lanthanum(III) tungstate in P-421m; ML-HSE; electronic permittivity 2.9
amorphous Al0.69Ta0.26Hf0.05O1.78; ML-r2SCAN+rVV10 (remark: a learned potential made the glass); Young's modulus 138 GPa
Ti3Hf2B6 in Cmmm; ML-r²SCAN; bulk modulus 217 GPa
Ca6Se5O in C2/m, V(Se); ML-HSE (remark: further charges may be stable); transition level above valence band (+1/0) 2.6 eV
CoAlO3 in R-3; ML-r2SCAN+U (remark: without LO-TO splitting); highest zone-center phonon frequency 741 cm⁻¹
CaAg2Ge2 in I4/mmm; ML-r²SCAN; plasma frequency 5.5 eV
TeSeO4 in I41/a; ML-r²SCAN; static dielectric constant 30
amorphous SiO2/HfO2 gate stack with 75% Sr–25% Sn oxide dipole layer; ML-r²SCAN (remark: a learned potential made the glass; this method failed a lab check; the HfO2 is largely crystalline); threshold shift -0.91 V